ML-r2SCAN gives Ca6P5 (C2/m) a visible transmittance T_vis at a film thickness of 10 nm of 67.5 %. ML-r2SCAN gives Ag3Ga4La2Zn (P-4m2) a visible transmittance T_vis at a film thickness of 10 nm of 29.9 %. ML-r2SCAN predicts that ordered Sr0.5Ca0.5Ni (P4/mmm) has a visible transmittance T_vis at a film thickness of 10 nm of 36.8 %. ML-r2SCAN gives Au4GaMg (P6_3/mcm) a visible transmittance T_vis at a film thickness of 10 nm of 28.3 %. ML-r2SCAN gives ordered Zr0.5Ti0.5Al0.6Ga0.4Cu2 (P4/mmm) a visible transmittance T_vis at a film thickness of 10 nm of 28.4 %. ML-r2SCAN gives AgIn5Pd18Zn3Zr (I4/mmm) a visible transmittance T_vis at a film thickness of 10 nm of 22.0 %. ML-r2SCAN gives Sr14Zn42Ag2Ge21Pd (F-43m) a visible transmittance T_vis at a film thickness of 10 nm of 16.7 %. ML-r2SCAN gives V2MnCuIr2Al2 (P-4m2) a visible transmittance T_vis at a film thickness of 10 nm of 20.2 %. ML-r2SCAN predicts that Ba2Ge6Pt12Sn4Zn3 (R-3) has a visible transmittance T_vis at a film thickness of 10 nm of 22.6 %. ML-r2SCAN predicts that Au2LiSn2 (Pmmn) has a visible transmittance T_vis at a film thickness of 10 nm of 20.2 %. ML-r²SCAN+rVV10 predicts that Sc5HfN5 (Cmcm) has a visible transmittance T_vis at a film thickness of 10 nm of 64.8 %. ML-r2SCAN gives Pd3CaGa2 (Pmc21) a visible transmittance T_vis at a film thickness of 10 nm of 31.2 %. ML-r2SCAN predicts that Ir4MoPd5 (P4/mmm) has a visible transmittance T_vis at a film thickness of 10 nm of 14.3 %. ML-r2SCAN predicts that GaHfPt4 (P4/mmm) has a visible transmittance T_vis at a film thickness of 10 nm of 20.6 %. ML-r2SCAN predicts that Au3Bi2Ir (Pm) has a visible transmittance T_vis at a film thickness of 10 nm of 18.6 %. ML-r²SCAN+rVV10 predicts that PdPr4Se2Te (P2/m) has a visible transmittance T_vis at a film thickness of 10 nm of 60.2 %.